GeTe$_2$O$_6$ [C2/c, no. 15] | ML-r²SCAN | B$_0$ 29 GPa
NiMnGa$_2$O$_6$ [P2$_1$/c, no. 14] | ML-GW (G0W0@r2SCAN) | estimated band gap 2.6 eV
bilayer Ta2NiS6 | ML-r2SCAN+rVV10 (remark: this method failed a lab check) | work of adhesion 0.33 J m⁻²
melt-quenched amorphous silicon scandium oxynitride (Sc/(Si+Sc) = 0.31, N/(N+O) = 0.31) | ML-r²SCAN (remark: a learned potential made the glass) | estimated bandgap with tail states 3.2 eV
melt-quenched amorphous Ti$_{0.62}$Nb$_{0.23}$Si$_{0.15}$O$_{2.12}$ | ML-r2SCAN+rVV10 (remark: a learned potential made the glass) | formation energy per atom (E$_{form}$) -3.1 eV atom⁻¹
MgS–GaSb$_{0.75}$As$_{0.25}$ heterointerface on a (001) GaSb substrate | ML-HSE06+SOC (remark: this method failed a lab check) | valence band discontinuity ΔE$_v$ (positive if higher in MgS) -2.3 eV
Zr4PtCu [P4/mmm] | ML-r²SCAN | estimated band gap 0.0 eV
NbIrB$_2$ [Amm2, no. 38], (001) surface plane | an ML model of the study of adsorption in HSE06+D4 (starting from r2SCAN's structures) | HSE06-D4 E$_{ad}$ of S -2.0 eV